According to ML-DFT-r2SCAN, a-Al0.76Y0.24O1.5 (remark: a learned potential made the glass) has a static dielectric constant of 11.
According to ML-DFT-r2SCAN, a-Al0.29Ca0.27Si0.22Ta0.22O1.695 (remark: a learned potential made the glass) has a static dielectric constant of 10.
According to ML-DFT-r2SCAN, a-Y0.95Hf0.05O1.525 (remark: a learned potential made the glass) has a static dielectric constant of 18.
According to ML-DFT-r2SCAN, a-Y0.93Al0.07O1.5 (remark: a learned potential made the glass) has a static dielectric constant of 18.
According to ML-DFT-r2SCAN, amorphous Ti80Y12Ge8 oxide (remark: a learned potential made the glass) has a static dielectric constant of 27.
According to ML-DFT-r2SCAN, a-W0.54Sr0.46O2.08 (remark: a learned potential made the glass) has a static dielectric constant of 10.
At the ML-DFT-r2SCAN level, a-Sr0.54Hf0.46O1.46 (remark: a learned potential made the glass) shows a static dielectric constant of 15.
At the ML-DFT-r2SCAN level, amorphous Ba95Si5 oxide (remark: a learned potential made the glass) shows a static dielectric constant of 18.
According to ML-DFT-r2SCAN, amorphous Co37Zn26Sn22Bi15 oxide (remark: a learned potential made the glass) has a static dielectric constant of 16.
According to ML-DFT-r2SCAN, a-Ge41S30Te29 (remark: a learned potential made the glass) has a static dielectric constant of 18.
According to ML-DFT-r2SCAN, a-Ga10Ge54S36 (remark: a learned potential made the glass) has a static dielectric constant of 20.
At the ML-DFT-r2SCAN level, amorphous Zr70Lu20Si10 oxide (remark: a learned potential made the glass) shows a static dielectric constant of 20.
According to ML-DFT-r2SCAN, a-Ga36Sb64 (remark: a learned potential made the glass) has a static dielectric constant of 25.
At the ML-DFT-r2SCAN level, amorphous Si68B24P8 oxide (remark: a learned potential made the glass) shows a static dielectric constant of 3.8.
At the ML-DFT-r2SCAN level, non-crystalline TiO₂–B₂O₃ (88.3 mol% TiO₂, 11.7 mol% B₂O₃) (remark: a learned potential made the glass) shows a static dielectric constant of 23.
At the ML-DFT-r2SCAN level, a-Zn0.81Sn0.19O1.19 (remark: a learned potential made the glass) shows a static dielectric constant of 14.